Estimates, from a fitted model

For each compound: ML-estimated modulus of compression [gigapascals]; ML-estimated Debye temperature Θ_D [kelvin]; ML-estimated atomic volume [Å³]; ML-estimated melting temperature [K]
C<sub>2</sub>Sb [Pa-3] = 58 313 15.89 1099
BEu<sub>2</sub>H<sub>8</sub>Na = 32 335 11.60 876
Ta0.95P0.05 = 210 267 17.77 2669
NbOsOC = 280 389 11.86 2135
Cr<sub>1.002</sub>Fe<sub>0.003</sub>HGe<sub>0.8</sub>P<sub>1.2</sub> = 62 381 14.26 948
Ca3AlH9 = 46 577 10.74 1071
Er<sub>2</sub>Ni<sub>2</sub>Si = 100 282 17.58 1520
Cu<sub>2</sub>O<sub>4</sub>Sn = 120 418 11.11 1498
CrSe2 = 43 252 19.73 1322
B<sub>4</sub>S<sub>11</sub>Sc<sub>2</sub>Sr<sub>2</sub> = 47 320 20.0 1299
ZnIr<sub>0.8</sub>V<sub>0.2</sub>Se<sub>3</sub> [Pnma] = 61 218 21.5 1282
Al<sub>3</sub>NdRhSi<sub>3</sub>Zr<sub>6</sub> = 120 392 19.02 1969
SiNiS [P-62m] = 120 498 14.17 1284
Tl<sub>0.06</sub>Cu<sub>2.94</sub>Se<sub>2</sub> [P-42<sub>1</sub>m] = 74 222 17.76 1052
Er2O2Te = 90 268 18.74 2202
Zr0.6Ni0.4O2 [P42/nmc] = 190 540 10.40 1875